A fitted model's guesses for possibly hypothetical materials:

When the interface of β-Ga₁.₂₅Al₀.₇₅O₃ with β-AlGaO₃, strained to β-AlIn₀.₂₅Ga₀.₇₅O₃ (001) is calculated with an ML model of a dielectric-dependent hybrid+SOC (remark: this method failed a lab check), the VBO (β-Al₀.₇₅Ga₁.₂₅O₃ − β-AlGaO₃) is 0.06 eV. We ran ML-DFT-r2SCAN on the (112) facet of Rh₅IrPd₂ [#139] and found that its surface energy is 2.22 J/m2.